{"formula": "In0.5Al0.0625Ga0.4375As–InAlAs (25% In) heterointerface grown on InP(110)", "xc": "ML-HSE06 + spin-orbit coupling", "remark": "this method failed a lab check", "ΔEv (In0.5Al0.0625Ga0.4375As relative to In0.25Al0.75As) [eV]": 0.3}
{"formula": "Zn0.5625Mg0.4375S0.8125Te0.1875/AlP0.8125Sb0.1875 on Ge(001)", "xc": "ML-HSE06 + spin-orbit coupling", "remark": "this method failed a lab check", "ΔEv (Zn0.5625Mg0.4375S0.8125Te0.1875 relative to AlP0.8125Sb0.1875) [eV]": -0.9}
{"formula": "CdS0.375Se0.5625Te0.0625/Al0.9375Ga0.0625As0.5Sb0.5 on InAs(001)", "xc": "ML-HSE06 + spin-orbit coupling", "remark": "this method failed a lab check", "ΔEv (CdS0.375Se0.5625Te0.0625 relative to Al0.9375Ga0.0625As0.5Sb0.5) [eV]": -1.0}
{"formula": "ZnMgSe (75% Zn)–InGaP (68.75% In) heterointerface grown on Al0.875Ga0.125P(001)", "xc": "ML-HSE06 + spin-orbit coupling", "remark": "this method failed a lab check", "ΔEv (Zn0.75Mg0.25Se relative to In0.6875Ga0.3125P) [eV]": -0.7}
{"formula": "In0.6875Al0.3125P/ZnS0.3125Te0.6875 on GaAs(110)", "xc": "ML-HSE06 + spin-orbit coupling", "remark": "this method failed a lab check", "ΔEv (In0.6875Al0.3125P relative to ZnS0.3125Te0.6875) [eV]": -0.4}
{"formula": "In0.0625Al0.6875Ga0.25Sb–AlSb heterointerface grown on GaSb(110)", "xc": "ML-HSE06 + spin-orbit coupling", "remark": "this method failed a lab check", "ΔEv (In0.0625Al0.6875Ga0.25Sb relative to AlSb) [eV]": 0.2}
{"formula": "In0.4375Al0.1875Ga0.375P/Al0.875Ga0.125As0.75Sb0.25 on GaAs(001)", "xc": "ML-HSE06 + spin-orbit coupling", "remark": "this method failed a lab check", "ΔEv (In0.4375Al0.1875Ga0.375P relative to Al0.875Ga0.125As0.75Sb0.25) [eV]": -0.6}
{"formula": "In0.625Ga0.375P/In0.1875Al0.375Ga0.4375P on GaAs(001)", "xc": "ML-HSE06 + spin-orbit coupling", "remark": "this method failed a lab check", "ΔEv (In0.625Ga0.375P relative to In0.1875Al0.375Ga0.4375P) [eV]": 0.2}